Machine-learning estimates, not calculations

| formula | functional | remark | result |
|---|---|---|---|
| Ag(100) [Fm-3m] covered by Ni(111) [Fm-3m] | estimated r²SCAN+rVV10 | - | separation work 2.8 J/m2 |
| TaB2(0001) [P6/mmm] covered by VB2(10-11) [P6/mmm] | estimated r²SCAN+rVV10 | - | separation work 4.9 J/m2 |
| P4/mmm TiAl(101) on Pnnm CaCl2(110) | estimated r²SCAN+rVV10 | this method failed a lab check: work of separation | separation work 0.6 J/m2 |
| DyCl3(021) [Cmcm] covered by Co2Si(100) [Pnma] | estimated r²SCAN+rVV10 | this method failed a lab check: work of separation | separation work 1 J/m2 |
| Pnnm Pd2B(010) on Pm-3m CsPbF3(100) | estimated r²SCAN+rVV10 | this method failed a lab check: work of separation | separation work 0.8 J/m2 |
| InBi(001) [P4/nmm] covered by Nb3Se4(10-10) [P6_3/m] | estimated r²SCAN+rVV10 | - | separation work 0.8 J/m2 |
| Fm-3m NaCl(110) on P21/m PbTi3O7(100) | estimated r²SCAN+rVV10 | - | separation work 0.7 J/m2 |
| MoS2(0001) [R3m] covered by Pd(111) [Fm-3m] | estimated r²SCAN+rVV10 | this method failed a lab check: work of separation | separation work 1.5 J/m2 |
| BaNb7O9(001) [P4/mmm] covered by FeCo(110) [Pm-3m] | estimated r²SCAN+rVV10 | - | separation work 1.9 J/m2 |
| C2/c Pd5B2(100) on Pca21 ZrO2(110) | estimated r²SCAN+rVV10 | this method failed a lab check: work of separation | separation work 1.6 J/m2 |
| ZnSe2(110) [Pa-3] covered by TaN(100) [Fm-3m] | estimated r²SCAN+rVV10 | this method failed a lab check: work of separation | separation work 1.7 J/m2 |
| MnPt(001) [P4/mmm] covered by ZrB2(11-20) [P6/mmm] | estimated r²SCAN+rVV10 | - | separation work 3.8 J/m2 |
| C2 Ni5Ge3(110) on Pna21 CdP2(100) | estimated r²SCAN+rVV10 | this method failed a lab check: work of separation | separation work 1.6 J/m2 |
| Zn(0001) on top of X2 oxyorthosilicate-structured Y2SiO5(−111) | estimated r²SCAN+rVV10 | this method failed a lab check: a work of adhesion's change between two substrates | ideal work of separation (W_sep) 0.7 J/m2 |
| La(111) on top of FeB-structured TiSi(210) | estimated r²SCAN+rVV10 | this method has passed no lab check, and failed one on pairs that react | ideal work of separation (W_sep) 2.3 J/m2 |
| TiAl(101) on TiSi(110) (FeB structure) | estimated r²SCAN+rVV10 | this method has passed no lab check, and failed one on pairs that react | ideal work of separation (W_sep) 3 J/m2 |
| FeRh(110) [Pm-3m] covered by DyH2(110) [Fm-3m] | estimated r²SCAN+rVV10 | - | separation work 2.3 J/m2 |
| La(0001) [P6_3/mmc] covered by Ta4AlC3(0001) [P6_3/mmc] | estimated r²SCAN+rVV10 | - | separation work 3 J/m2 |
| Ca2AsI(0001) [R-3m] covered by MgBr2(0001) [P-3m1] | estimated r²SCAN+rVV10 | - | separation work 0.1 J/m2 |
| MgCu2(100) [Fd-3m] covered by ZrC(100) [Fm-3m] | estimated r²SCAN+rVV10 | - | separation work 2.4 J/m2 |
| ZrAl3(001) [I4/mmm] covered by Cs(100) [Im-3m] | estimated r²SCAN+rVV10 | - | separation work 0.6 J/m2 |
| Pt(111) [Fm-3m] covered by Cu2GeTe3(010) [Imm2] | estimated r²SCAN+rVV10 | - | separation work 1.9 J/m2 |
| MgO(100) [Fm-3m] covered by Nb2Se9(001) [P-1] | estimated r²SCAN+rVV10 | - | separation work 0.3 J/m2 |
| SrAu2O4(112) [I4_1/a] covered by LaZn(110) [Pm-3m] | estimated r²SCAN+rVV10 | this method failed a lab check: work of separation | separation work 5.1 J/m2 |